Compound & Space group & Method & Predicted bandgap [eV] \\
\hline
Ta$_{11}$Cd$_2$SO$_3$ & Amm2 & ML-r2SCAN & 0.00 \\
Mg$_2$TaO$_4$ & Pnnm & ML-r2SCAN & 0.99 \\
gadolinium niobate & I4$_1$/a & ML-r2SCAN & 4.39 \\
Ru14Os3Zn15 & P21/m & ML-r2SCAN & 0.00 \\